Estimated by a model fitted to DFT

crystal; method; remark; work of separation [J/m²]
R-3m Sb(0001) grown on P42/n Ag4SiO4(101); ML-r²SCAN+rVV10; this method failed a lab check: work of separation; 1
P-62m TaN(10-10) on I4/mmm NbGa3(101); ML-r²SCAN+rVV10; -; 3.4
Ni(001)/Ti-terminated Mn5Si3-structured Ti5Si3(10−11); ML-r²SCAN+rVV10; this method has passed no lab check, and failed one on pairs that react; 4.5
CuPd(110) on SnO(001) (litharge structure); ML-r²SCAN+rVV10; this method failed a lab check: a work of adhesion's change between two substrates; 1.8
P-6m2 MoC(11-20) grown on Pm-3m KMgH3(110); ML-r²SCAN+rVV10; this method failed a lab check: work of separation; 1.6
Fm-3m PbS(110) grown on Fd-3m Gd2Ti2O7(110); ML-r²SCAN+rVV10; -; 0.5
R-3m GeSb2Te4(0001) grown on Fm-3m SrF2(111); ML-r²SCAN+rVV10; -; 0.3
I4/mmm TiGa3(112) on Immm Ti3B4(001); ML-r²SCAN+rVV10; -; 2.9
Fm-3m Rh(110) grown on P63/mmc LaSeF(0001); ML-r²SCAN+rVV10; this method failed a lab check: work of separation; 1.2
Fd-3m CoCr2O4(100) on C2/m Al2O3(100); ML-r²SCAN+rVV10; -; 1
I-42d ZnGeAs2(101) grown on Pna21 ZnGeN2(010); ML-r²SCAN+rVV10; -; 0.7
Pnma NiSi(111) grown on Im-3m Cs(100); ML-r²SCAN+rVV10; -; 1.2
I4/mmm NbGa3(101) on Cmcm CrB(021); ML-r²SCAN+rVV10; -; 4.5
Pm-3m TmAu(100) grown on R-3m Sr2NI(0001); ML-r²SCAN+rVV10; this method failed a lab check: work of separation; 0.7
Fm-3m Co2MnSi(111) on P-6m2 NbN(10-10); ML-r²SCAN+rVV10; -; 3.1
Pbcn W2C(101) grown on Pmmm KAuO2(001); ML-r²SCAN+rVV10; this method failed a lab check: work of separation; 0.4